# Output of a DFT surrogate for known or invented materials

ML-r2SCAN shifted to the HSE06 gap predicts that Ag2Ta4O11 (Cc) has a double refraction for 589 nm light of 0.067.
ML-r2SCAN shifted to the HSE06 gap predicts that BaCa2O3 (R-3) has a double refraction for 589 nm light of 0.0156.
ML-r2SCAN+U shifted to the HSE06 gap predicts that MgMnZn(PO4)2F2 (P-1) has a double refraction for 589 nm light of 0.220.
ML-r2SCAN shifted to the HSE06 gap gives Ga2GeS (I-42d) a double refraction for 589 nm light of 0.233.
ML-r2SCAN shifted to the HSE06 gap gives LiVO2(BrO3)2 (P21/c) a double refraction for 589 nm light of 0.202.
ML-r2SCAN shifted to the HSE06 gap predicts that TaCu3TePdO10 (P-1) has a double refraction for 589 nm light of 0.41.
ML-r2SCAN shifted to the HSE06 gap predicts that AgInF6 (R-3) has a double refraction for 589 nm light of 0.065.
ML-r2SCAN shifted to the HSE06 gap gives Sr6Nb3V3WS20 (P-1) a double refraction for 589 nm light of 0.70.
ML-r2SCAN shifted to the HSE06 gap gives Mg4Hf3O10 (I4/mmm) a double refraction for 589 nm light of 0.0208.
ML-r2SCAN shifted to the HSE06 gap predicts that Rb2Ti2AsP5O20 (Pmm2) has a double refraction for 589 nm light of 0.031.
ML-r2SCAN shifted to the HSE06 gap gives Sr2ErTa4P5O26 (P2) a double refraction for 589 nm light of 0.035.
ML-r2SCAN shifted to the HSE06 gap gives ScGeNbO6 (C2/c) a double refraction for 589 nm light of 0.101.
ML-r2SCAN shifted to the HSE06 gap gives Sm4SiGeS2O8 (P21/c) a double refraction for 589 nm light of 0.047.
ML-r2SCAN shifted to the HSE06 gap gives Hf7W(P2O7)8 (P1) a double refraction for 589 nm light of 0.0157.
ML-r2SCAN shifted to the HSE06 gap predicts that Nd3UO6Cl3 (P63/m) has a double refraction for 589 nm light of 0.055.
ML-r2SCAN+U shifted to the HSE06 gap gives Mn3OF8 (P-1) a double refraction for 589 nm light of 0.65.
ML-r2SCAN+rVV10 shifted to the HSE06 gap predicts that Cs2In2Te3Se (P3m1) has a double refraction for 589 nm light of 0.42.
ML-r2SCAN+U shifted to the HSE06 gap predicts that La2MgMoO6 (P-1) has a double refraction for 589 nm light of 0.118.
ML-r2SCAN+U+rVV10 shifted to the HSE06 gap predicts that Pd(OH)2 (C2/m) has a double refraction for 589 nm light of 0.47.
ML-r2SCAN+rVV10 shifted to the HSE06 gap gives P11H12Cl2Sb2Se2 (Fdd2) a double refraction for 589 nm light of 0.27.
ML-r2SCAN+rVV10 shifted to the HSE06 gap predicts that C8Cl4F4N2O (P-1) has a double refraction for 589 nm light of 0.52.
ML-r2SCAN+rVV10 shifted to the HSE06 gap gives CsRbRu2O8 (C2/m) a double refraction for 589 nm light of 0.212.
ML-r2SCAN+rVV10 shifted to the HSE06 gap gives CsRbSe (Pnma) a double refraction for 589 nm light of 0.027.
ML-r2SCAN+rVV10 shifted to the HSE06 gap predicts that C12H14BrCuO2 (P-1) has a double refraction for 589 nm light of 0.27.